Learned estimates of DFT results for real and hypothetical materials (not calculations):

When Na₅Ca₆Mg₇Co₃Ag₉ in P-3m1, trigonal is calculated with ML-r2SCAN, quasi-harmonic to first order, the average linear CTE at 300 K (r2SCAN) is 23 ppm/°C. We ran ML-r2SCAN, quasi-harmonic to first order on Po₂Rh₁₇ in R-3m, rhombohedral and found that its average linear CTE at 300 K (r2SCAN) is 10 ppm/°C. We ran ML-r2SCAN+rVV10, quasi-harmonic to first order on PdGa2CuSb2 in I-4m2 and found that its average linear CTE at 300 K (r2SCAN) is 14 ppm/°C. We ran ML-r2SCAN, quasi-harmonic to first order on rock-salt beryllium sulphide and found that its average linear CTE at 300 K (r2SCAN) is 15 ppm/°C. We ran ML-DFT-r2SCAN on Y₅Pd₂Bi in P3m1, trigonal and found that its direction-averaged coefficient of linear thermal expansion (CLTE) at 300 K is 13 ppm/°C. We ran ML-r2SCAN, quasi-harmonic to first order on Sc3CuTe5 in Cmcm and found that its average linear CTE at 300 K (r2SCAN) is 15 ppm/°C. When RaScGa3O7 in P63/m is calculated with ML-r2SCAN, quasi-harmonic to first order, the average linear CTE at 300 K (r2SCAN) is 6 ppm/°C. We ran ML-DFT-r2SCAN on YGaO₃ in Pnma, orthorhombic and found that its direction-averaged coefficient of linear thermal expansion (CLTE) at 300 K is 8 ppm/°C.